# Values estimated by a neural network for real and hypothetical materials (not simulated directly)

ML-r²SCAN run on Au2 Ba1 In4 Rh1 (R-3m) finished: mean sound speed = 1.84 km s⁻¹